Machine-learning estimates, not calculations

ML-estimated r2SCAN+rVV10 predicts that cubic LaS(100) on a trigonal BaZnO2(01-12) substrate (remark: this method failed a lab check: work of separation) has a work of separation of 1.4 J/m². ML-estimated r2SCAN+rVV10 gives P63/mmc Dy(0001) on Pnma SnSe(100) (remark: this method failed a lab check: work of separation) a work of separation of 1.9 J/m². ML-estimated r2SCAN+rVV10 gives cubic YZn(110) on an orthorhombic IrGe(101) substrate a work of separation of 3.2 J/m². ML-estimated r2SCAN+rVV10 predicts that rhombohedral RbYS2(11-20) on a hexagonal CdS(10-10) substrate has a work of separation of 0.7 J/m². ML-estimated r2SCAN+rVV10 predicts that α-W(110) on a monoclinic Co2Al9(011) substrate has a work of separation of 4.3 J/m². ML-estimated r2SCAN+rVV10 predicts that trigonal Ni2In3(01-11) on a cubic ErNiSb(110) substrate (remark: this method failed a lab check: work of separation) has a work of separation of 1.8 J/m². ML-estimated r2SCAN+rVV10 predicts that FeB-type ZrGe(001) on a Td-WTe2(001) substrate has a work of separation of 0.7 J/m². ML-estimated r2SCAN+rVV10 predicts that rhombohedral KHoS2(0001) on an orthorhombic Ta3N5(001) substrate has a work of separation of 0.6 J/m². ML-estimated r2SCAN+rVV10 predicts that Fm-3m YB12(110) on P-6m2 WN(0001) has a work of separation of 5.6 J/m². ML-estimated r2SCAN+rVV10 gives tetragonal HfH2(101) on a tetragonal TiAl(101) substrate a work of separation of 3 J/m². ML-estimated r2SCAN+rVV10 predicts that tetragonal BaNb4O6(100) on a hexagonal MoN(10-10) substrate has a work of separation of 3.5 J/m². ML-estimated r2SCAN+rVV10 predicts that hexagonal Ru(0001) on an α-V3S(110) substrate has a work of separation of 4.4 J/m². ML-estimated r2SCAN+rVV10 predicts that L21 Co2FeAl(110) on an antiperovskite Ti3InN(110) substrate has a work of separation of 4.5 J/m². ML-estimated r2SCAN+rVV10 gives Pm-3m CsPbCl3(110) on Fd-3m Ge(110) a work of separation of 0.5 J/m². ML-estimated r2SCAN+rVV10 gives monoclinic Ga2O3(100) on a rhombohedral KNdS2(10-14) substrate a work of separation of 0.5 J/m². ML-estimated r2SCAN+rVV10 gives C15 PrMg2(110) on a cubic CoSi2(110) substrate a work of separation of 2.9 J/m². ML-estimated r2SCAN+rVV10 gives P4/mmm FePd(001) on Pbcm TlF(100) (remark: this method failed a lab check: work of separation) a work of separation of 0.7 J/m². ML-estimated r2SCAN+rVV10 gives Fm-3m Au(100) on Fm-3m Fe3Al(100) a work of separation of 3.9 J/m². ML-estimated r2SCAN+rVV10 gives rhombohedral B13C2(0001) on a tetragonal TiSb2(112) substrate a work of separation of 3 J/m². ML-estimated r2SCAN+rVV10 predicts that α-Ta(100) on a cubic Ta3Al2C(100) substrate has a work of separation of 4.7 J/m². ML-estimated r2SCAN+rVV10 gives hexagonal Re(10-10) on a body-centered tetragonal In(110) substrate a work of separation of 2.8 J/m². ML-estimated r2SCAN+rVV10 gives cubic Laves phase PrPt2(111) on a tetragonal Ba2ZrO4(110) substrate (remark: this method failed a lab check: work of separation) a work of separation of 1.6 J/m². ML-estimated r2SCAN+rVV10 gives P-62m CaAgP(10-10) on Fm-3m GeTe(100) a work of separation of 1.2 J/m². ML-estimated r2SCAN+rVV10 predicts that hexagonal TaS2(0001) on a hexagonal VB2(10-11) substrate has a work of separation of 1 J/m². ML-estimated r2SCAN+rVV10 predicts that P-3m1 HfTe2(0001) on P6/mmm LaZn5(10-10) has a work of separation of 1.1 J/m². ML-estimated r2SCAN+rVV10 gives bcc K(110) on a hexagonal ScB2(10-11) substrate a work of separation of 0.9 J/m². ML-estimated r2SCAN+rVV10 predicts that α-Al(100) on a Mn5Si3-type Y5Si3(10-10) substrate has a work of separation of 2.3 J/m². ML-estimated r2SCAN+rVV10 gives cubic Mo3Ge(100) on an orthorhombic Sr2Ge(100) substrate (remark: this method failed a lab check: work of separation) a work of separation of 1.9 J/m². ML-estimated r2SCAN+rVV10 predicts that MoSi2-type OsAl2(101) on a hexagonal WS2(0001) substrate has a work of separation of 0.6 J/m². ML-estimated r2SCAN+rVV10 gives C49 ZrSi2(001) on an orthorhombic V2C(110) substrate a work of separation of 4.2 J/m². ML-estimated r2SCAN+rVV10 gives orthorhombic Pt3Ge2(100) on a tetragonal MnIr(110) substrate a work of separation of 4.1 J/m². ML-estimated r2SCAN+rVV10 predicts that Fm-3m Co2MnSn(111) on P2/c InTaO4(010) (remark: this method failed a lab check: work of separation) has a work of separation of 1.9 J/m².